Rough figures, taken from calculations and perturbed at random

When Ge on the Zr site paired with C on the O site in monoclinic zirconia is calculated with approximate HSE06 (remark: the host may rearrange around C_O(+4)), the binding energy (positive if bound) for C_O (q = +4) + Ge_Zr (q = 0) -> (C_O–Ge_Zr) (q = +4) is 2.12 eV. We ran approximate HSE06 on F on O's site next to Zr on Si's site in alpha-quartz SiO2 (P3221) and found that its binding energy (positive if bound) for F_O (q = +1) + Zr_Si (q = 0) -> (F_O–Zr_Si) (q = +1) is 1.16 eV. When Se on Si's site next to interstitial Ni in diamond cubic Si (Fd-3m) is calculated with approximate HSE06, the binding energy (positive if bound) for Se_Si (q = 0) + Ni_i (q = 0) -> (Se_Si–Ni_i) (q = 0) is -0.08 eV. When a Hf vacancy defect paired with W on the Hf site in monoclinic hafnium oxide is calculated with approximate HSE06 (remark: the host may rearrange around W_Hf–v_Hf(0); W_Hf–v_Hf can rearrange into a lower defect; the host may rearrange around v_Hf(0)), the binding energy (positive if bound) for neutral pair from neutral constituents is 3.01 eV. We ran approximate HSE06 on H at an interstitial site paired with antisite C on the Si sublattice in 4H-silicon carbide and found that its binding energy (positive if bound) for EF = Ev + Eg/2 is 1.55 eV. We ran approximate HSE06 on Al on Ga's site next to Mn on Ga's site in wurtzite GaN (P63mc) and found that its binding energy (positive if bound) for Al_Ga (q = 0) + Mn_Ga (q = +2) -> (Al_Ga–Mn_Ga) (q = +2) is 0.33 eV. When W on the Hf site paired with Si on the Hf site in HZO (Pc) (an ordered alloy) is calculated with approximate HSE06, the binding energy (positive if bound) for Si_Hf (q = 0) + W_Hf (q = -1) -> (Si_Hf–W_Hf) (q = -1) is 0.55 eV.